Machine-learning estimates, not calculations

{"compound": "zinc-blende GaAs", "space_group": "F-43m", "system": "Cd on Ga's site next to Y on Ga's site", "method": "ML-predicted HSE06", "remark": "shallow levels aren't counted", "transition level for 0/-1 relative to the VBM [eV]": 0.08}